Estimated by a model fitted to DFT

Q: What does ML-predicted r2SCAN+rVV10 give for Pnma Ni3B(001) on Pnma NiSi(001)?
A: The work of separation per unit area is 5.2 J/m^2.

Task: estimate the ML-predicted r2SCAN+rVV10 result for Fm-3m NbC(100) on Pm-3m ScRh3(100).
Answer: work of separation per unit area 3.42 J/m^2

Task: estimate the ML-predicted r2SCAN+rVV10 result for P6422 TaSi2(10-10) on Pm-3m Sc3InN(100).
Answer: work of separation per unit area 2.86 J/m^2

Q: What does ML-predicted r2SCAN+rVV10 give for an orthorhombic TiSi (110)/cubic ThRh3 (110) junction?
A: The work of separation per unit area is 4.8 J/m^2.

Q: What does ML-predicted r2SCAN+rVV10 give for a hexagonal Ti (10-11)/cubic YbHg (110) junction?
A: The work of separation per unit area is 2.6 J/m^2.

Q: What does ML-predicted r2SCAN+rVV10 give for a cubic HfRu (100)/cubic AlAs (110) junction (remark: this method failed a lab check: work of separation)?
A: The work of separation per unit area is 3.15 J/m^2.

Task: estimate the ML-predicted r2SCAN+rVV10 result for Pm-3m YbIn(111) on R-3 La4Ti3O12(0001) (remark: this method failed a lab check: work of separation).
Answer: work of separation per unit area 1.81 J/m^2

Q: What does ML-predicted r2SCAN+rVV10 give for a cubic Co2MnSi (211)/cubic Cu (100) junction?
A: The work of separation per unit area is 3.43 J/m^2.

Task: estimate the ML-predicted r2SCAN+rVV10 result for a tetragonal Hf2Ge (112)/cubic LiBr (100) junction (remark: this method failed a lab check: work of separation).
Answer: work of separation per unit area 0.63 J/m^2

Task: estimate the ML-predicted r2SCAN+rVV10 result for a tetragonal FePd (101)/tetragonal TiGa3 (001) junction.
Answer: work of separation per unit area 3.44 J/m^2

Task: estimate the ML-predicted r2SCAN+rVV10 result for a cubic LaRu2 (100)/cubic NdZn (100) junction.
Answer: work of separation per unit area 3.24 J/m^2

Task: estimate the ML-predicted r2SCAN+rVV10 result for a cubic Co2MnAl (110)/tetragonal MoSi2 (110) junction.
Answer: work of separation per unit area 4.03 J/m^2

Q: What does ML-predicted r2SCAN+rVV10 give for an orthorhombic IrSi (101)/tetragonal Ba2Nb5O9 (001) junction?
A: The work of separation per unit area is 1.73 J/m^2.

Q: What does ML-predicted r2SCAN+rVV10 give for a tetragonal Cr5B3 (112)/tetragonal TaMoN (001) junction?
A: The work of separation per unit area is 3.17 J/m^2.

Task: estimate the ML-predicted r2SCAN+rVV10 result for a cubic NiAl (110)/tetragonal ZrAl3 (001) junction.
Answer: work of separation per unit area 2.97 J/m^2

Q: What does ML-predicted r2SCAN+rVV10 give for P-6m2 TaN(10-10) on Fm-3m HgPo(100)?
A: The work of separation per unit area is 0.67 J/m^2.